Output of a DFT surrogate for possibly hypothetical materials (not first-principles results):

Crystal	Space group	System	Functional	Electron work function [eV]
hexagonal LaPt3Pd2 intermetallic	P6/mmm	(30-31) face	ML-r2SCAN	4.32